# ML estimates for possibly hypothetical materials (not first-principles results)

At the ML-r²SCAN+U level, monoclinic TiAsO4 (space group Cm, #8) shows a predicted band gap volume deformation potential of -1.10 eV.
According to ML-DFT (r2SCAN), tetragonal silver francium oxide Ag3FrO4 (space group P4122, #91) has a predicted band gap volume deformation potential of -0.14 eV.
At the ML-r²SCAN+U level, triclinic yttrium gallium tungsten oxide Y11GaW12O48 (space group P1, #1) shows a predicted band gap volume deformation potential of 0.97 eV.
According to ML-r²SCAN+rVV10, monoclinic SbBrO2F6 (space group P2/c, #13) has a predicted band gap volume deformation potential of 0.24 eV.
According to ML-DFT (r2SCAN), monoclinic Rb4H5C6N5 (space group C2/m, #12) has a predicted band gap volume deformation potential of -0.59 eV.
At the ML-DFT (r2SCAN) level, triclinic Mg2P2O7 (space group P-1, #2) shows a predicted band gap volume deformation potential of -5.60 eV.
At the ML-DFT (r2SCAN) level, triclinic AgSn4(PO4)6 (space group P-1, #2) shows a predicted band gap volume deformation potential of -2.21 eV.
According to ML-r²SCAN+rVV10, Bi2AlS2BrCl4 (space group P-1) has a predicted band gap volume deformation potential of 0.23 eV.
According to ML-DFT (r2SCAN), tetragonal Pr2Ti2O5Se2 (space group I4/mmm, #139) (remark: 4f levels left out) has a predicted band gap volume deformation potential of -0.17 eV.
According to ML-DFT (r2SCAN), triclinic holmium zinc ruthenium oxide HoZn4RuO8 (space group P-1, #2) (remark: 4f levels left out) has a predicted band gap volume deformation potential of 1.27 eV.
According to ML-r²SCAN+rVV10, LaBiOSe2 (space group P4/nmm) has a predicted band gap volume deformation potential of 1.88 eV.
At the ML-r²SCAN+U level, triclinic strontium rhodium oxide SrRh2O4 (space group P-1, #2) shows a predicted band gap volume deformation potential of -1.38 eV.